Estimated by a model fitted to DFT

Formula, Method, Remark, Ideal work of separation [J m-2]
tetragonal SrS2(112)/tetragonal MnO2(100) interface, ML-predicted r²SCAN+rVV10, -, 1.22
L10 MnPt(110)/rhombohedral BiFeO3(11-20) interface, ML-predicted r²SCAN+rVV10, this method failed a lab check: work of separation, 1.99
cubic NiMnSb(111)/orthorhombic Ba2ZnBi2(110) interface, ML-predicted r²SCAN+rVV10, this method failed a lab check: work of separation, 1.11
orthorhombic FeP2(101)/orthorhombic KNbO3(100) interface, ML-predicted r²SCAN+rVV10, -, 0.43
tetragonal Pd4Se(110)/hexagonal Dy(10-10) interface, ML-predicted r²SCAN+rVV10, -, 4.24
L12 VIr3(100)/tetragonal MnGa(001) interface, ML-predicted r²SCAN+rVV10, -, 5.97
orthorhombic SnS(100)/tetragonal La2O2Te(103) interface, ML-predicted r²SCAN+rVV10, -, 0.53
orthorhombic Cu2SnTe3(101)/cubic Cs2PtCl6(111) interface, ML-predicted r²SCAN+rVV10, this method failed a lab check: work of separation, 0.37
P63/mmc Ho(10-10) on P63mc GaN(11-20), ML-predicted r²SCAN+rVV10, this method failed a lab check: work of separation, 2.96
tetragonal Ti5Se4(110)/orthorhombic Cu3Ge(100) interface, ML-predicted r²SCAN+rVV10, -, 1.34
tetragonal FePt(001)/cubic CoSi(110) interface, ML-predicted r²SCAN+rVV10, -, 4.03
cubic V3Sb(100)/cubic CaO(100) interface, ML-predicted r²SCAN+rVV10, this method failed a lab check: work of separation, 1.77
cubic VN(100)/trigonal BaZnO2(01-12) interface, ML-predicted r²SCAN+rVV10, this method failed a lab check: work of separation, 1.36
hexagonal CuS(0001)/B2 HoRh(110) interface, ML-predicted r²SCAN+rVV10, -, 3.33
cubic DyH2(110)/fcc Au(111) interface, ML-predicted r²SCAN+rVV10, -, 2.18
tetragonal Ta2B(101)/tetragonal W2B(001) interface, ML-predicted r²SCAN+rVV10, -, 5.76
hexagonal ScB2(10-11)/fcc Cu(110) interface, ML-predicted r²SCAN+rVV10, -, 3.11
P-6m2 TaN(10-10) on Fm-3m ScAs(100), ML-predicted r²SCAN+rVV10, -, 0.87
cubic HfC(100)/orthorhombic Y3Ge5(001) interface, ML-predicted r²SCAN+rVV10, -, 1.89
C15 YPt2(100)/cubic Si(100) interface, ML-predicted r²SCAN+rVV10, this method failed a lab check: work of separation, 3.31
tetragonal CoPt(100)/cubic Li2S(110) interface, ML-predicted r²SCAN+rVV10, this method failed a lab check: work of separation, 1.53
orthorhombic ScSi(010)/bcc Li(100) interface, ML-predicted r²SCAN+rVV10, -, 1.3
cubic ScAl3(110)/ilmenite-type CaSnO3(01-12) interface, ML-predicted r²SCAN+rVV10, this method failed a lab check: work of separation, 2
Pnma Ni2Si(100) on Fm-3m NdTe(100), ML-predicted r²SCAN+rVV10, -, 2.12
TiN(001) on V-ended V2AlC(0001) (211 MAX structure), ML-predicted r²SCAN+rVV10, "this method has passed no lab check, and failed one on pairs that react", 3.14
hexagonal TiSe(10-10)/tetragonal Ti5Se4(110) interface, ML-predicted r²SCAN+rVV10, -, 1.03
P-3m1 SrZn2P2(10-11) on Pm-3m KMgF3(100), ML-predicted r²SCAN+rVV10, -, 0.69
tetragonal Sn(100)/orthorhombic ScGe(111) interface, ML-predicted r²SCAN+rVV10, -, 1.28
hexagonal Ho(10-11)/hexagonal TaB2(0001) interface, ML-predicted r²SCAN+rVV10, -, 4.28
Fm-3m HoTe(100) on P6/mmm NbAu2(11-20), ML-predicted r²SCAN+rVV10, -, 2.09
tetragonal MnGa(001)/orthorhombic V2B3(010) interface, ML-predicted r²SCAN+rVV10, -, 4.48
hexagonal Ru(0001)/rhombohedral In6WO12(0001) interface, ML-predicted r²SCAN+rVV10, this method failed a lab check: work of separation, 1.65